# Estimates from a network trained on simulations for materials that may not exist (not simulated directly)

When ZrPt3 [P63/mmc] is calculated with ML-r2SCAN, the phonon-limited resistivity at 300 K is 18 μΩ cm. We ran ML-r2SCAN on a-B9Co56Fe35 (remark: a learned potential made the glass) and found that its formation energy is 0.1 eV/atom. We ran ML-r2SCAN+rVV10 on Fm-3m Li2Se(110) on Fm-3m Cs2SnCl6(110) (remark: this method failed a lab check) and found that its work of separation is 0.3 J/m². We ran ML-r2SCAN on Ca2CrRe2O12 [Fdd2, #43] (remark: without LO-TO splitting) and found that its highest zone-center phonon is 1040 cm⁻¹. We ran ML-r2SCAN+rVV10 with HSE06 band edges on the TiO2(110) (P42/mnm)/ZnP2(001) interface and found that its valence offset (film less substrate) is -2.2 eV. We ran ML-r2SCAN+U on cubic spinel zinc orthosilicate(1 1 1) and found that its surface energy is 1.3 J/m². When MgCN2(01-12) deposited on cubic CdSe(110) is calculated with ML-r2SCAN+rVV10 (remark: this method failed a lab check), the work of separation is 0.3 J/m². When silicon(IV) selenide(1 1 2) [I41/acd, #142] is calculated with ML-r2SCAN, the surface energy is 0.3 J/m². We ran ML-r2SCAN on Tc3Rh/a-Al2O3 (remark: a learned potential made the glass; this method failed a lab check) and found that its effective work function is 4.4 eV. When the HfRu(100)/MgIn2S4(100) contact is calculated with ML-r2SCAN+rVV10 with HSE06 band edges (remark: this method failed a lab check), the electron barrier is 0.3 eV. When an Al0.25Ga0.75As0.6875P0.3125/ZnSe1−xTex (x = 0.0625) heterostructure (substrate: ZnSe0.9375Te0.0625(001)) is calculated with ML-HSE06 + SOC (remark: this method failed a lab check), the electron barrier from the first layer into the second is -0.2 eV. We ran ML-r2SCAN with HSE06 band edges on TiCu2Al on CdS(10-10) (remark: this method failed a lab check) and found that its electron barrier is 0.1 eV.